Machine-learning estimates, not calculations

When F-43m YPtSb(110) on I-42m Cu2HgGeS4(110) is calculated with ML-estimated r2SCAN+rVV10, the work of separation is 1.5 J/m^2.
When P4/nmm TaMoN(001) on I-42m Ag2BaGeS4(001) is calculated with ML-estimated r2SCAN+rVV10 (remark: this method failed a lab check: work of separation), the work of separation is 1 J/m^2.
We ran ML-estimated r2SCAN+rVV10 on I-42d CdSiAs2(101) on Fm-3m SrS(100) and found that its work of separation is 0.4 J/m^2.
We ran ML-estimated r2SCAN+rVV10 on the trigonal CaCd2P2(0001)/rhombohedral SbI3(0001) interface and found that its work of separation is 0.4 J/m^2.